Estimates, from a fitted model

Table. ML-estimated lattice parameter c [Å].
Ba1.95Pb0.05DyNbCe0.018O6.04 (I4/m, no. 87): 8.5
Cd2Se8I (I422, no. 97): 9.1
MgO9Sr3Ta2 (P-3m1, no. 164): 6.9
intermetallic TaBe12 (I4/mmm, no. 139): 4.47
Mg3ORb (R-3c, no. 167): 13.2
Sc2PS (R-3m): 15.7
Se4BeAs2 (R-3m, no. 166): 15.8
SmBaAsO (P4/nmm): 14.7
CeCuZnSb2 (cerium copper zinc antimonide) (P-3m1, no. 164): 8.3
CaIn2Pt3 (P6/mmm): 4.47
Rb4Nb11Cl30 (rubidium niobium chloride) (R-3m, no. 166): 19.5
ZrFe4Pt8 (I4/mmm): 8.8
BiPPt5 (P4/mmm, no. 123): 8.1
intermetallic LaNi4.22Mn0.78 (P6/mmm, no. 191): 5.4
K0.97Na0.03AgC2N2 (P-31c, no. 163): 10.7
Ca3Mn0.26Ni1.74O6 (calcium manganese nickel oxide) (R-3c, no. 167): 13.2
Sr2CoO2Cu2P2 (I4/mmm): 18.7
Gd3Co7B2 (P63/mmc): 13.1
Gd4Si2Se3O7 (I4_1/amd, no. 141): 9.9
InFeTeO6 (P4_2nm, no. 102): 8.2
PrNiSi (praseodymium nickel silicide) (P4/nmm, no. 129): 9.3
CaSc2Si2 (calcium scandium silicide) (I4/mmm, no. 139): 8.1
intermetallic CaAg5 (P6/mmm, no. 191): 4.24
Nb0.36Ti0.64S2 (niobium titanium sulfide) (R3m, no. 160): 14.1
AgYF4 (silver yttrium fluoride) (P-6, no. 174): 7.2
Na0.9K0.1ErS2 (sodium potassium erbium sulfide) (R-3m, no. 166): 22.8
BaGaGeF (P3m1): 7.9
Mn0.9Cd0.1Sr2As2 (manganese cadmium strontium arsenide) (P-3m1, no. 164): 8.7
Rb2SrCr4Se12 (rubidium strontium chromium selenide) (P4/mmm, no. 123): 9.2
intermetallic HoCu2.28Ga9.72 (I4/mmm, no. 139): 12.3
Li6ZrZnF12 (I41/amd): 14.9
P3H2 (P4_2/mnm, no. 136): 6.5